| Crystal | Space group | Case | Functional | Remark | Result |
|---|---|---|---|---|---|
| amorphous As56Mg34Y10 oxide | - | - | ML-r²SCAN | a learned potential made the glass | energy of formation (E_form) -2.44 eV/atom |
| RhTe₂/SnS monolayer junction | - | - | ML-r²SCAN+rVV10 with HSE06 band edges | this method failed a lab check | n-type Schottky barrier 1.53 eV |
| Ir1 Ta1 Zn3 | Cm, no. 8 | - | ML-r²SCAN | - | bulk elastic modulus 173 GPa |
| InS (indium(II) sulfide) | R3m, no. 160 | P incorporated on the S sublattice | ML-r²SCAN+rVV10 with HSE06 band edges | further charges may be stable | (+/0) charge transition level above the VBM 0.16 eV |
| Al₃Hf deposited on a-HfSiO₄ | - | - | ML-r²SCAN | a learned potential made the glass | work of adhesion Wad for rigid separation 1.20 J m⁻² |
| PbTiO₃ (lead(II) titanate) | P2/c, no. 13 | - | ML-r²SCAN | - | mh 1.49 m₀ |
| Cd1 Sn2 | R3̄m, no. 166 | - | ML-r²SCAN | - | formation energy from the elements 0.12 eV/atom |
| RuAl(110)/Pb-terminated PbTiO₃(100) (tetragonal perovskite structure) stack | - | - | ML-r²SCAN+rVV10 with HSE06 band edges | - | n-type Schottky barrier 1.08 eV |
| Hf1 N2 Sr1(101) surface | P4/nmm, no. 129 | from the bulk band edges | ML-r²SCAN | - | E_vac − E_VBM 3.03 eV |
| Ag20Te2Se5S3 | P4mm | at 300 K | ML-r²SCAN | - | phonon thermal conductivity of the isotopically pure crystal 0.32 W/(m K) |
| Ca1 Se3 Y2 | Immm, no. 71 | - | ML-r²SCAN | - | electrical resistivity at 300 K 29.0 μΩ cm |
| HfRu(100) on TeO₂(110) | - | - | ML-r²SCAN+rVV10 | this method failed a lab check | work per unit area to separate the interface into two free surfaces 4.40 J m⁻² |
| Cs₂PbCl₆(111) deposited on HfO₂(001) [Pbca], fit 2 | - | - | ML-r²SCAN+rVV10 with HSE06 band edges | - | Ev(film) - Ev(substrate) -0.21 eV |
| W(110) on SrO-ended SrTiO3(001) (cubic perovskite structure) | - | - | ML-r²SCAN+rVV10 with HSE06 band edges | - | n-type Schottky barrier 0.05 eV |
| RbInO2 | Pbca | - | ML-r²SCAN | - | predicted VBM–CBM gap 2.37 eV |
| Cs2HgSnTe4 | I-42m | Cs vacancy | ML-DD-RSH-CAM | further charges may be stable | acceptor ionization energy (0/-) 0.22 eV |